Approximate values from a learned model for known or invented materials.

ML-r²SCAN+rVV10 shifted to the HSE06 gap predicts that triclinic C3H4As4 [P-1, no. 2] has a refractive index at 589 nm of 2.75.

ML-r²SCAN shifted to the HSE06 gap predicts that triclinic CaSeOC2 [P1, no. 1] has a refractive index at 589 nm of 2.23.

ML-r²SCAN+rVV10 shifted to the HSE06 gap gives triclinic Y4CoAl3W4O24 [P1, no. 1] a refractive index at 589 nm of 2.18.

ML-r²SCAN+rVV10 shifted to the HSE06 gap predicts that tetragonal ordered In0.5Ga0.5CdSe2 [I-42m, no. 121] has a refractive index at 589 nm of 3.13.

ML-r²SCAN+U shifted to the HSE06 gap gives monoclinic FeRhF6 [C2, no. 5] a refractive index at 589 nm of 1.88.

ML-r²SCAN shifted to the HSE06 gap gives layered perovskite K2SrTa2O7 a refractive index at 589 nm of 1.97.

ML-r²SCAN+U shifted to the HSE06 gap gives monoclinic SrCoAs2O7 [P21/c, no. 14] a refractive index at 589 nm of 1.78.

ML-r²SCAN+rVV10 shifted to the HSE06 gap predicts that Ge4H12Cl5N [C2/c] has a refractive index at 589 nm of 1.85.

ML-r²SCAN+rVV10 shifted to the HSE06 gap predicts that tetragonal C14H4N2O8Ba2 [P42/mnm, no. 136] has a refractive index at 589 nm of 1.88.

ML-r²SCAN shifted to the HSE06 gap+SOC gives tetragonal Cs4Os2OCl10 [I4/mmm, no. 139] a refractive index at 589 nm of 2.28.

ML-r²SCAN+rVV10 shifted to the HSE06 gap predicts that tetragonal C28H32ClAuN8S4 [I-4, no. 82] has a refractive index at 589 nm of 1.93.

ML-r²SCAN+rVV10 shifted to the HSE06 gap gives rhombohedral KGaGeAs2 [R3m, no. 160] a refractive index at 589 nm of 3.79.

ML-r²SCAN+U shifted to the HSE06 gap gives LiV3O7 [Pnma] a refractive index at 589 nm of 2.29.

ML-r²SCAN shifted to the HSE06 gap predicts that orthorhombic Y2NCl3 [Pbcn, no. 60] has a refractive index at 589 nm of 2.03.

ML-r²SCAN+rVV10 shifted to the HSE06 gap gives K2UTe4PbXe [R3m] a refractive index at 589 nm of 3.27.

ML-r²SCAN shifted to the HSE06 gap gives orthorhombic MgTiO3 (magnesium titanate) [Cmc21, no. 36] a refractive index at 589 nm of 2.13.

ML-r²SCAN+rVV10 shifted to the HSE06 gap gives monoclinic Ba2Cu2ThTe5 [C2/m, no. 12] a refractive index at 589 nm of 3.42.

ML-r²SCAN+rVV10 shifted to the HSE06 gap predicts that orthorhombic Li2TlBr3 [Immm, no. 71] has a refractive index at 589 nm of 2.03.

ML-r²SCAN shifted to the HSE06 gap predicts that monoclinic Na3MoO3(PO4) [P21/c, no. 14] has a refractive index at 589 nm of 1.76.

ML-r²SCAN+rVV10 shifted to the HSE06 gap gives rhombohedral FrTlBr2 [R-3m, no. 166] a refractive index at 589 nm of 1.92.

ML-r²SCAN shifted to the HSE06 gap gives La4Y2Ti6O21 [P21/c] a refractive index at 589 nm of 2.26.

ML-r²SCAN+U+rVV10 shifted to the HSE06 gap gives Mn2SnCl6 [P-31m] a refractive index at 589 nm of 2.03.

ML-r²SCAN shifted to the HSE06 gap predicts that monoclinic Nb2RhIrGe2 [Pm, no. 6] has a refractive index at 589 nm of 5.32.

ML-r²SCAN+U shifted to the HSE06 gap gives orthorhombic Ba4K4Mn2Nb4O23 [Pbam, no. 55] a refractive index at 589 nm of 2.29.

ML-r²SCAN shifted to the HSE06 gap predicts that Zn3P4O13 [C2/c] has a refractive index at 589 nm of 1.64.

ML-r²SCAN+U shifted to the HSE06 gap predicts that AgCrV2O7 [P2/c] has a refractive index at 589 nm of 2.50.

ML-r²SCAN shifted to the HSE06 gap predicts that LuGaCO [P63mc] has a refractive index at 589 nm of 2.82.

ML-r²SCAN shifted to the HSE06 gap+SOC predicts that TlBe2LaSe4 [P2/m] has a refractive index at 589 nm of 2.90.

ML-r²SCAN+U shifted to the HSE06 gap predicts that tetragonal Sr2HfMoO6 [I4/mmm, no. 139] has a refractive index at 589 nm of 2.27.

ML-r²SCAN shifted to the HSE06 gap gives Ra2SrSc2O6 [P4/nmm] a refractive index at 589 nm of 2.01.

ML-r²SCAN+rVV10 shifted to the HSE06 gap gives monoclinic K3GaI6 [P21/c, no. 14] a refractive index at 589 nm of 1.98.

ML-r²SCAN shifted to the HSE06 gap predicts that monoclinic Ta2RhIrAs2 [Pm, no. 6] has a refractive index at 589 nm of 4.64.